However they are worded, all statements below give machine-learned estimates of the named method's results, not calculations or measurements. Some random noise has been added.

With ML-predicted r2SCAN, the work of separation for W(110) on HfO2(110) (polar orthorhombic hafnia structure) with O impurities at 6.8e14 cm⁻² between them (remark: not checked against measurements) is 1.36 J/m2.
The ML-predicted r2SCAN value of the segregation energy for an interstitial Cr atom at the Ca5Ge3 (relaxed from COD 1525750)/SiGe(110) interface (remark: an idealized interface) is -1.1 eV.
The ML-predicted HSE06 prediction for the neutral-pair binding energy (positive when the pair is more stable than its separate neutral parts) of monoclinic ZrO2 with the Sn_Zr substitutional defect sitting right next to In substituting for Zr is 0.29 eV.
For the pairwise binding energy of substitutional Ge on the Mg site next to the Au_Mg substitutional defect in MgO (Fm-3m) (remark: all defects neutral), ML-predicted HSE06 yields 4.7 eV.
Next is a vacancy whose nearest neighbours include three C and one Se in germanium, where ML-predicted HSE06 puts the total association energy (energy released when the vacancy and all dopants come together, all species neutral) at 3.3 eV.
The ML-predicted HSE06 value of the binding energy (energy released when two neutral defects form a neutral pair) for the Ta_i defect in the first coordination shell of the Cu_i defect in MoS2 (P63/mmc) is 0.7 eV.
Property: pair binding energy; system: one vanadium atom in an interstitial position as a nearest neighbour of As occupying one N site in bulk hexagonal BN (remark: all defects neutral); ML-predicted HSE06 value: about 0.5 eV.
System: the nearest-neighbour pair of one Sb atom in place of a host O atom and a single vanadium interstitial in β-Ga2O3 (remark: all defects neutral); functional: ML-predicted HSE06; defect-defect binding energy: about 2.2 eV.
Method: ML-predicted HSE06; property: pair dissociation energy (energy needed to split the neutral pair into isolated neutral defects); structure: a defect pair in AlAs with B on the Al sublattice next to interstitial Nb; value: 1.34 eV.
The predicted attachment energy (one extra neutral interstitial joining a neutral cluster, positive if bound) for the dopant-decorated vacancy P2V in Ge (Fd-3m) with Pd at an interstitial site attached, using ML-predicted HSE06, is 3.1 eV.
The ML-predicted r2SCAN prediction for the energy of segregation (dopant at the optimal interface site minus dopant in the semiconductor) of the Ni interstitial at the Cr/SiGe(001) interface (remark: an idealized interface) is -1.6 eV.
The ML-predicted r2SCAN data give the best-site segregation energy (interface minus semiconductor interior) for P substituting for Ge at the buried interface of ZrGe2-covered Ge(110) (remark: an idealized interface) as -1.1 eV.
The short answer is that the ML-predicted r2SCAN segregation energy (best interface site versus semiconductor bulk, negative values favour pile-up) for the CaSi/Ge(001) interface with a single Se atom replacing Ge (remark: an idealized interface) is about -5.0 eV.
